Surrogate-model predictions for known or invented materials (not calculations).

Crystal & Symmetry & Method & Shear modulus [GPa] \\
\hline
Gd2TiO5 & Pnma & ML-r²SCAN+U & 67 \\
K2LiPO4 & C2/m, no. 12 & ML-r²SCAN & 23.5 \\
Ge5O & P-1, no. 2 & ML-r²SCAN & 44.2 \\
Ce2Al3Co4As & I4/mmm, no. 139 & ML-r²SCAN & 51 \\
La3WFe6Al2 & P3m1, no. 156 & ML-r²SCAN & 36.1 \\
RbTlFeCrVO5(PO4) & C2/m & ML-r²SCAN & 21.8 \\
Ge2Al & P42/ncm, no. 138 & ML-r²SCAN & 32.7 \\
Y3Ta6P7 & P-31m, no. 162 & ML-PBEsol & 92 \\